Estimated by a model fitted to DFT

## Pnma TiSi(110) on I41/amd YSi2(101)
surrogate r2SCAN+rVV10 results
work per unit area to separate the interface into two free surfaces: 2.28 J m-2

## Fddd Sc2Se3(001) on R-3m KPrO2(10-14)
surrogate r2SCAN+rVV10 results
work per unit area to separate the interface into two free surfaces: 0.74 J m-2

## WSi2(001) [I4/mmm] grown on V3Sn(100) [Pm-3n]
surrogate r2SCAN+rVV10 results
work per unit area to separate the interface into two free surfaces: 3.88 J m-2

## NbSb2(10-1) [C2/m] grown on Rh(100) [Fm-3m]
surrogate r2SCAN+rVV10 results
work per unit area to separate the interface into two free surfaces: 2.99 J m-2

## Ga2AsP(100) [P-4m2] [zincblende (110)] grown on KF(100) [Fm-3m]
surrogate r2SCAN+rVV10 results
work per unit area to separate the interface into two free surfaces: 0.24 J m-2

## In(110) [I4/mmm] grown on ZnSnF6(01-12) [R-3]
surrogate r2SCAN+rVV10 results
remark: this method failed a lab check: work of separation
work per unit area to separate the interface into two free surfaces: 0.44 J m-2

## CuAl2(211) [I4/mcm] grown on Sr2NI(10-14) [R-3m]
surrogate r2SCAN+rVV10 results
remark: this method failed a lab check: work of separation
work per unit area to separate the interface into two free surfaces: 1.21 J m-2

## Hf(10-10) [P6_3/mmc] grown on SrIn2P2(0001) [P6_3/mmc]
surrogate r2SCAN+rVV10 results
remark: this method failed a lab check: work of separation
work per unit area to separate the interface into two free surfaces: 2.68 J m-2

## film of Cu3Au(111) on rutile-type TiO2(101)
surrogate r2SCAN+rVV10 results
remark: this method failed a lab check: a work of adhesion's change between two substrates
reversible work per unit area to separate the interface into two free surfaces: 1.18 J m-2

## NbPd3(112) [I4/mmm] grown on TaSb2(20-1) [C2/m]
surrogate r2SCAN+rVV10 results
work per unit area to separate the interface into two free surfaces: 2.55 J m-2

## Ti2N(110) [P4_2/mnm] grown on RbTmS2(0001) [R-3m]
surrogate r2SCAN+rVV10 results
remark: this method failed a lab check: work of separation
work per unit area to separate the interface into two free surfaces: 1.16 J m-2

## Pt2Ge3(001) [Pnma] grown on Cs2S3(110) [Cmc2_1]
surrogate r2SCAN+rVV10 results
remark: this method failed a lab check: work of separation
work per unit area to separate the interface into two free surfaces: 0.58 J m-2

## BaAg2(011) [Imma] grown on Nb3Si2(111) [P4/mbm]
surrogate r2SCAN+rVV10 results
work per unit area to separate the interface into two free surfaces: 1.79 J m-2

## Pd(110) [Fm-3m] grown on Ag(100) [Fm-3m]
surrogate r2SCAN+rVV10 results
work per unit area to separate the interface into two free surfaces: 2.7 J m-2

## CdBr2(0001) [P6_3mc] [4H polytype] grown on Sr4As2O(001) [I4/mmm]
surrogate r2SCAN+rVV10 results
work per unit area to separate the interface into two free surfaces: 0.36 J m-2

## Pm-3m SrTl(110) on Pm-3m Ca3BiN(110)
surrogate r2SCAN+rVV10 results
remark: this method failed a lab check: work of separation
work per unit area to separate the interface into two free surfaces: 0.88 J m-2

## ScSb(100) [Fm-3m] grown on Co(10-10) [P6_3/mmc]
surrogate r2SCAN+rVV10 results
work per unit area to separate the interface into two free surfaces: 2.41 J m-2

## Co(0001) on C-ended W2C(110) (ζ-Fe2N structure)
surrogate r2SCAN+rVV10 results
remark: this method has passed no lab check, and failed one on pairs that react
reversible work per unit area to separate the interface into two free surfaces: 3.54 J m-2

## KTaO3(110) [Pm-3m] grown on TlInS2(10-12) [P6_3/mmc]
surrogate r2SCAN+rVV10 results
work per unit area to separate the interface into two free surfaces: 0.94 J m-2

## Ti3Al(10-10) [P6_3/mmc] grown on GeO2(100) [P4_2/mnm]
surrogate r2SCAN+rVV10 results
remark: this method failed a lab check: work of separation
work per unit area to separate the interface into two free surfaces: 5.41 J m-2

## Pnma SrY2O4(100) on Pnma SrZnO2(100)
surrogate r2SCAN+rVV10 results
work per unit area to separate the interface into two free surfaces: 2.4 J m-2

## PtAs2(110) [Pa-3] grown on KHoS2(10-14) [R-3m]
surrogate r2SCAN+rVV10 results
work per unit area to separate the interface into two free surfaces: 0.7 J m-2

## LiTl(110) [Pm-3m] grown on TmAu(111) [Pm-3m]
surrogate r2SCAN+rVV10 results
work per unit area to separate the interface into two free surfaces: 1.6 J m-2

## HfSiS(001) [P4/nmm] grown on TaIr3(100) [Pm-3m]
surrogate r2SCAN+rVV10 results
work per unit area to separate the interface into two free surfaces: 2.3 J m-2

## Bi2O2Se(112) [I4/mmm] grown on BaGeO3(001) [P2_12_12_1]
surrogate r2SCAN+rVV10 results
work per unit area to separate the interface into two free surfaces: 0.79 J m-2

## P63/mmc Hf(10-10) on P63mc AlN(11-20)
surrogate r2SCAN+rVV10 results
remark: this method failed a lab check: work of separation
work per unit area to separate the interface into two free surfaces: 2.6 J m-2

## film of Ca(001) on VC(110)
surrogate r2SCAN+rVV10 results
remark: this method has passed no lab check, and failed one on pairs that react
reversible work per unit area to separate the interface into two free surfaces: 2.94 J m-2

## CoAl(111) [Pm-3m] grown on Cs2PtCl6(111) [Fm-3m]
surrogate r2SCAN+rVV10 results
remark: this method failed a lab check: work of separation
work per unit area to separate the interface into two free surfaces: 1.08 J m-2

## YGe(010) [Cmcm] grown on Ru(10-10) [P6_3/mmc]
surrogate r2SCAN+rVV10 results
work per unit area to separate the interface into two free surfaces: 4.06 J m-2

## MnIr(110) [P4/mmm] grown on Li2CN2(101) [I4/mmm]
surrogate r2SCAN+rVV10 results
remark: this method failed a lab check: work of separation
work per unit area to separate the interface into two free surfaces: 0.82 J m-2

## NbTe2(10-1) [C2/m] grown on Hf5Te4(110) [I4/m]
surrogate r2SCAN+rVV10 results
work per unit area to separate the interface into two free surfaces: 0.75 J m-2

## film of Ag(001) on GaN(11−20)
surrogate r2SCAN+rVV10 results
remark: this method failed its lab check
reversible work per unit area to separate the interface into two free surfaces: 1.24 J m-2